Rough figures, taken from calculations and perturbed at random

Vacancy-mediated aluminum diffusion on the hafnium sublattice in orthorhombic hafnium oxide (HfO₂) in Pca2₁ (polar orthorhombic, q = -5) was studied in approximate r²SCAN (remark: The guest and the vacancy have formal charges of one sign, so they may repel, and be kept together only by the definition), where its migration barrier (along [0 0 1]) equals 2.3 eV.